Machine-learning estimates, not calculations

At the ML-HSE06 level, the Pt-on-Si substitution paired with the Mn interstitial at nearest-neighbour distance in c-Si shows a pair binding energy for a Fermi level at the valence band's top of 0.46 eV.
At the ML-predicted HSE06 level, a nearest-neighbor pair of O in place of one Ge atom and a F atom occupying a Ge site in germanium shows a binding energy (positive if they attract) (Fermi level at the valence band's top) of 1.9 eV.
At the surrogate HSE06 level, a Cr interstitial beside a N_As substitution in zinc-blende GaAs shows an energy gain upon N_As(0) + Cr_i(0) → N_As–Cr_i(0) of 0.44 eV.
According to surrogate HSE06, Be replacing a Ga atom paired with a Ga interstitial in alpha-GaN has a fixed-charge binding energy (q = +2) of 4.18 eV.
According to surrogate HSE06, Be on Hf's site next to Sr on Hf's site in m-HfO2 has a binding energy associated with Be_Hf(+1) + Sr_Hf(0) → Be_Hf–Sr_Hf(+1) of 1.95 eV.
According to surrogate HSE06, a complex of the C_Si substitutional defect and the Cu_C substitutional defect at nearest-neighbour separation in 4H-SiC has a binding energy (positive if they attract) (C_Si(0) + Cu_C(-3) → C_Si–Cu_C(-3)) of 1.41 eV.
According to ML-estimated HSE06, Be at a site normally held by Ga directly beside one Zr atom in place of a host Zn atom in InGaZnO4 (P2/m) (an ordered alloy) has a binding energy (positive if they attract) (Fermi level at mid-gap) of 0.89 eV.
At the ML-HSE06 level, Cu occupying one Zr site in the first coordination shell of one F atom in an interstitial position in baddeleyite (ZrO2) shows a pair binding energy at total charge -1 of 1.31 eV.